# Neural-network predictions for known or invented materials (not calculations)

| crystal | theory | remark | result |
|---|---|---|---|
| a-S73Sb12Ge9As6 | ML-r²SCAN+D3 | a learned potential made the glass | predicted gap without tail states 1.98 eV |
| a-Al0.41Si0.28Sc0.26Mg0.05O1.32N0.2 | ML-r²SCAN | a learned potential made the glass | predicted gap with tail states 3.49 eV |
| amorphous Ga11Ge11As78 | ML-HSE06 | a learned potential made the glass | predicted gap without tail states 1.80 eV |
| amorphous Sb24Si9Se67 | ML-r²SCAN+D3 | a learned potential made the glass | predicted gap without tail states 1.49 eV |
| a-As68Sb16Ge16 | ML-HSE06 | a learned potential made the glass | predicted gap without tail states 1.52 eV |
| amorphous Y2O3-doped SiO2 (9.3 mol% Y2O3) | ML-HSE06 | a learned potential made the glass | predicted gap with tail states 6.00 eV |
| a-Te65Si18Ge17 | ML-HSE06 | a learned potential made the glass | predicted gap without tail states 1.46 eV |
| a-Si0.64Ta0.27Ti0.09O1.55N0.39 | ML-r²SCAN | a learned potential made the glass | predicted gap with tail states 2.40 eV |